# Surrogate-model predictions

ML-HSE06 run on In2TeO6 in #136, N substituting for O (remark: further charges may be stable) finished: (1+/0) charge transition level above the VBM = 0.54 eV
ML-r2SCAN with HSE06 band edges run on Cu2CdSnSe3S in #8, Cl substituting for Se (remark: further charges may be stable) finished: (1+/0) charge transition level above the VBM = 0.73 eV
ML-DD-RSH-CAM run on K2Se2 in #189, F substituting for Se (remark: further charges may be stable) finished: (1+/0) charge transition level above the VBM = 1.23 eV
ML-HSE06 run on SiO2 in P21/c, F on O's site (remark: further charges may be stable) finished: (1+/0) charge transition level above the VBM = 4.99 eV